Every entry in this file is a machine-learned estimate of what the listed functional would return, not a calculated or measured result. Some random noise has been added.

For the Cu(111)/Ti-ended Ti5Si3(10-11) (Mn5Si3 structure) interface after the addition of 2.5 atoms/nm² of Mn (remark: not checked against measurements), ML-predicted r2SCAN gives the interfacial work of separation as 3.01 J/m².
The value we adopt for the ML-predicted r2SCAN relaxed work of adhesion of a layer of Mg(0001) on a substrate of W-ended CuAl2-type W2B(001) with a sheet density of 1.0e15 H atoms per cm² sandwiched between them (remark: not checked against measurements) is 2.0 J/m2.
Our ML-predicted r2SCAN estimate of the relaxed work of separation (impurity left on the energetically preferred surface) for an interface holding Cl impurities at 4.0e14 cm⁻² between TiN(001) and sinoite-type Si2N2O(110) (remark: not checked against measurements) is 0.15 J/m².
ML-predicted r2SCAN+rVV10 relaxed separation work for Pt(111)/baddeleyite-type HfO2(-111) with Al impurities at 5.7e14 cm⁻² between film and substrate (remark: this method failed a lab check: a work of adhesion's change between two substrates): 1.66 J/m².
For a layer of Ni(001) on a substrate of SiC(110) (zinc blende structure) with C impurities at 4.7e14 cm⁻² sandwiched between them (remark: not checked against measurements), the ML-predicted r2SCAN film-substrate work of separation (including relaxation, with the impurity remaining on the surface where it is more stable) is about 2.8 J/m2.
Density functional theory with ML-predicted r2SCAN puts the relaxed film-substrate work of separation for In(101) on SrMoO3(110) (cubic perovskite structure) with a sheet density of 7.2e14 B atoms per cm² trapped beneath the film (remark: not checked against measurements) at 0.96 J/m².
This section concerns the Cr(110)/Zr-ended Zr2SnC(0001) (211 MAX structure) interface after the addition of a sheet density of 1.3e15 H atoms per cm² (remark: this method has passed no lab check, and failed one on pairs that react), whose interfacial work of separation (both surfaces relaxed, impurity retained by the one that binds it more strongly) in ML-predicted r2SCAN+rVV10 is 3.1 J/m².
Using ML-predicted r2SCAN, we find that the separation energy per unit area (after relaxation, impurity kept on the side that minimizes the energy) for Cd(0001) bonded to baddeleyite-type HfO2(001) with 1.3e15 F atoms per square centimetre in between (remark: not checked against measurements) is 1.51 J/m2.
Our ML-predicted r2SCAN+rVV10 estimate of the relaxed adhesion energy (work per area to split the interface, minimized over which surface keeps the impurity) for In(101) bonded to baddeleyite-type HfO2(-111) with Zr at 1.08 monolayer coverage in between (remark: this method failed a lab check: a work of adhesion's change between two substrates) is 2.43 J/m².
What does ML-predicted r2SCAN+rVV10 give for the separation energy per unit area (after relaxation, impurity kept on the side that minimizes the energy) of V(110) on fluorite-type NiSi2(110) with 2.4e14 Ti atoms per square centimetre where the two meet (remark: this method has passed no lab check, and failed one on pairs that react)? 4.0 J/m².
The ML-predicted r2SCAN interfacial work of separation for Pt(111) bonded to Ti-ended Ti2AlC(0001) (211 MAX structure) with 2/3 ML of O in between (remark: not checked against measurements) is 0.4 J/m².
ML-predicted r2SCAN+rVV10 puts the work of adhesion (energy per area to part the interface into relaxed surfaces, leaving the impurity where the energy is lower) for an overlayer of Pt(001) on Y2Si2O7(110) (thortveitite structure) with 1.4e15 O atoms per square centimetre at the buried interface (remark: this method failed a lab check: a work of adhesion's change between two substrates) at 0.9 J/m².
The ML-predicted r2SCAN data give the film-substrate work of separation (including relaxation, with the impurity remaining on the surface where it is more stable) for W(110) on rhombohedral trifluoride-type AlF3(01-12) with B at 4.2 atoms per nm² where the two meet (remark: not checked against measurements) as 0.2 J/m2.
The ML-predicted r2SCAN functional places the relaxed separation energy per unit area for the Cu(111)/α-cristobalite-type SiO2(101) stack with O at an areal density of 12.2 nm^-2 between the layers (remark: not checked against measurements) at 0.04 J/m².
Next is the interface between Ta(110) and BaO-ended cubic perovskite-type BaTiO3(001) containing O at a dose of 7.4e14 cm^-2 (remark: not checked against measurements), where ML-predicted r2SCAN puts the work of adhesion (energy per area to part the interface into relaxed surfaces, leaving the impurity where the energy is lower) at 0.5 J/m2.
